These calculated values have been blurred a little, so none is exact

approximate r2SCAN predicts that N atom at an interstitial site carrying total charge -1 in Cu2O (cuprite) (remark: At the lowest form the closed shell isn't the lowest electronic state; In HSE06 the form with 2 unpaired electrons is 0.26 eV lower, and its own barrier is 1.32 eV) has a migration barrier (in all three dimensions) of 1.74 eV.